# ML estimates for possibly hypothetical materials

amorphous Al61Mo26P13 oxide by ML-DFT (r2SCAN) (remark: a learned potential made the glass) => ε_s 8.4
amorphous Al16.5In14.4Zn11.4O57.7 by ML-DFT (r2SCAN) (remark: a learned potential made the glass) => ε_s 12.1
amorphous Ti28.1Si10.4O30.8N30.8 by ML-DFT (r2SCAN) (remark: a learned potential made the glass) => ε_s 24.7
amorphous Si35.8Ti4.4O18.5N41.3 by ML-DFT (r2SCAN) (remark: a learned potential made the glass) => ε_s 8.6
amorphous Bi23.8Ti7.6Si3.4La3O62.2 by ML-DFT (r2SCAN) (remark: a learned potential made the glass) => ε_s 25.4
amorphous Ti16.8Y8.1Al6.2La5.5O63.4 by ML-DFT (r2SCAN) (remark: a learned potential made the glass) => ε_s 21.5
amorphous Al32.6Si8.7O44.1N14.7 by ML-DFT (r2SCAN) (remark: a learned potential made the glass) => ε_s 8.4
amorphous antimony-tellurium-sulfur (52 at.% Sb, 20 at.% Te and 28 at.% S) by ML-DFT (r2SCAN) (remark: a learned potential made the glass) => ε_s 35.8
amorphous S58Zn18Ca15Ga9 oxide by ML-DFT (r2SCAN) (remark: a learned potential made the glass) => ε_s 6.97
amorphous cobalt-carbon-hydrogen (69 at.% Co, 10 at.% C and 21 at.% H, density 2.000 g/cm³) by ML-DFT (r2SCAN) (remark: a learned potential made the glass) => ε_s 13.4
amorphous indium-germanium-tellurium-selenium (12 at.% In, 39 at.% Ge, 15 at.% Te and 34 at.% Se) by ML-DFT (r2SCAN) (remark: a learned potential made the glass) => ε_s 26.3
amorphous niobium-boron-nitrogen-hydrogen (17 at.% Nb, 58 at.% B, 6 at.% N and 19 at.% H, density 2.634 g/cm³) by ML-DFT (r2SCAN) (remark: a learned potential made the glass) => ε_s 15.9
amorphous Y58B42 oxide by ML-DFT (r2SCAN) (remark: a learned potential made the glass) => ε_s 12.9
amorphous niobium-hydrogen (82 at.% Nb and 18 at.% H, density 2.146 g/cm³) by ML-DFT (r2SCAN) (remark: a learned potential made the glass) => ε_s 16.6
amorphous indium-germanium-sulfur (19 at.% In, 41 at.% Ge and 40 at.% S) by ML-DFT (r2SCAN) (remark: a learned potential made the glass) => ε_s 25.0
amorphous Si37.81B0.77O30.71N30.71 by ML-DFT (r2SCAN) (remark: a learned potential made the glass) => ε_s 6.09